Estimates, from a fitted model

compound | ML-estimated forbidden gap [electron volts]
CsNa2BS3: 3.6
Tl1.53Rb0.47SnAs2S6 (#147): 1.8
Cs3B0.9Al0.1P2: 2.0
Rb0.85Cs0.15SbSe2: 1.6
Cs2Zn3Ge2S8 (P-1): 3.4
KSrFeO3: 2.4
RbYSiS4: 3.6
HgLa2Te4: 0.9
Ag5P0.94As0.06O4Te: 1.6
Tl2PtBi3Se3Cl9: 1.6
CoSb2S: 0.43
Cd0.9991As0.0009O: 2.4
Al0.97Fe0.03NbO4: 4.0
Sr2Ni0.48Zn0.52TeO6: 3.8
Pb0.75Sn0.28Te: 0.11
Al0.7ZnGa1.3O4: 5.1